Machine-learning estimates for materials that may not exist.

AuAl2(111)/ML WSe2 contact by ML-r2SCAN+rVV10 with HSE06 band edges (remark: this method failed a lab check) → Φ_Bn 0.73 eV